| crystal | space group | case | method | result |
|---|---|---|---|---|
| Ca<sub>3</sub>Ni<sub>4</sub>Tl<sub>4</sub> | I-43m | (211) surface | ML-BEEF-vdW, on RPBE's structures | H adsorption energy (BEEF-vdW) -0.56 eV |
| Sb<sub>2</sub>Se<sub>3</sub> | Fdd2 | (100) surface | ML-r2SCAN | ΔE_NH<sub>3</sub>* (r2SCAN) -0.55 eV |
| Mg4RhAg3 | P4/mmm | (111) surface | ML-r2SCAN | r²SCAN adsorption energy of S -2.06 eV |
| TiPd<sub>6</sub>Al<sub>5</sub> | P2/m | (11-1) surface | an ML model of the study of adsorption in HSE06+D4 (starting from r2SCAN's structures) | O adsorption energy (HSE06+D4) -1.80 eV |
| CaAuZn | Pnma | (010) surface | ML-RPBE | ΔE_H (RPBE) -0.12 eV |
| Mn<sub>6</sub>BC<sub>3</sub> | Amm2 | (010) surface | ML-r2SCAN | r²SCAN adsorption energy of N -0.90 eV |
| FeAlGe<sub>2</sub> | P4<sub>2</sub>/mnm | (101) surface | an ML model of the study of adsorption in HSE06 (starting from r2SCAN's structures) | adsorption energy E<sub>ads</sub> of C at the HSE06 level 2.87 eV |
| Cd<sub>2</sub>Ge<sub>2</sub>AsP<sub>3</sub> | C2 | (100) surface | an ML model of the study of adsorption in HSE06+D4 (starting from r2SCAN's structures) | S adsorption energy (HSE06+D4) -0.65 eV |